Estimates from a network trained on simulations.

an ML model of the study of a defect (r2SCAN, against HSE06's band edges, with one trapped carrier's self-interaction removed) run on fluorite CaF2, interstitial indium (In(i)) (remark: further charges may be stable) finished: defect's formation energy in mid-gap, under the growth that favours it = 3.2 eV
an ML model of the study of a defect (r2SCAN+rVV10, against HSE06's band edges) run on Hg4BeSe5 in I-4, interstitial Au (remark: further charges may be stable) finished: defect's formation energy in mid-gap, under the growth that favours it = 0.6 eV